1. Rb2Ba3Be3HgH16 in Pm: ML-r2SCAN shifted to the HSE06 gap Δn at 589 nm 0.0242
2. Rb2KInSb2 in Ibam: ML-r2SCAN+rVV10 shifted to the HSE06 gap Δn at 589 nm 0.49
3. Na2CSi6O15 in Cc: ML-r2SCAN shifted to the HSE06 gap Δn at 589 nm 0.0161
4. magnesium molybdate (MgMoO4) in C2/m: ML-r2SCAN shifted to the HSE06 gap Δn at 589 nm 0.038
5. C21H16Th in P4_2: ML-r2SCAN+rVV10 shifted to the HSE06 gap Δn at 589 nm 0.051
6. GaCd2LiTe4 in P6_3/mmc: ML-r2SCAN+rVV10 shifted to the HSE06 gap Δn at 589 nm 0.185
7. RbCdMnBr6 in C2: ML-r2SCAN+U+rVV10 shifted to the HSE06 gap Δn at 589 nm 0.45
8. GaTlGeO4 in P31c: ML-r2SCAN shifted to the HSE06 gap Δn at 589 nm 0.0178
9. RaSr2O6 in C2/c: ML-r2SCAN shifted to the HSE06 gap Δn at 589 nm 0.102
10. MoZn2YO6 in P4_2/n: ML-r2SCAN shifted to the HSE06 gap Δn at 589 nm 0.145
11. Ba5Os3O15H in P63cm: ML-r2SCAN shifted to the HSE06 gap Δn at 589 nm 0.232
12. ScAcNa2I4O2 in P-1: ML-r2SCAN+rVV10 shifted to the HSE06 gap Δn at 589 nm 0.093
13. Ge2H7Pt3NCl6O7 in R3: ML-r2SCAN+rVV10 shifted to the HSE06 gap Δn at 589 nm 0.056
14. Cr2TlK3O8 in P-3m1: ML-r2SCAN shifted to the HSE06 gap Δn at 589 nm 0.052
15. Be3Se2S in C2: ML-r2SCAN+rVV10 shifted to the HSE06 gap Δn at 589 nm 0.0058
16. C16H22F4Cl2N2 in P-1: ML-r2SCAN+rVV10 shifted to the HSE06 gap Δn at 589 nm 0.27
17. Bi3AlTm2Te9 in P-1: an ML model of an independent-particle absorption spectrum (r2SCAN, shifted to HSE06's gap) Δn at 589 nm 0.63
18. BaMn3P4O14 in P2_1/c: ML-r2SCAN+U shifted to the HSE06 gap Δn at 589 nm 0.0128
19. Ti2SePtSn2 in Pm: ML-r2SCAN shifted to the HSE06 gap Δn at 589 nm 0.37
20. AcBa2NaTe4 in P2/m: ML-r2SCAN+rVV10 shifted to the HSE06 gap Δn at 589 nm 0.105
21. BiLaK2S4 in P2/m: ML-r2SCAN shifted to the HSE06 gap with spin–orbit coupling Δn at 589 nm 0.40
22. BiCd2Br in Pna2_1: ML-r2SCAN+rVV10 shifted to the HSE06 gap Δn at 589 nm 0.45
23. SnTlBr2F in P2_1/m: ML-r2SCAN+rVV10 shifted to the HSE06 gap Δn at 589 nm 0.26
24. Ni2HfO5 in P-1: ML-r2SCAN+U shifted to the HSE06 gap Δn at 589 nm 0.69